Machine-learning estimates, not calculations

Calculations on LiPb(112̄0) on trigonal GeO₂(101̄1) with ML-r2SCAN+rVV10 (remark: this method failed a lab check: work of separation) yield a work of separation of 1.9 J/m².
With ML-r2SCAN+rVV10, we obtain for InS(010) on CaF₂(111) a work of separation of 0.4 J/m².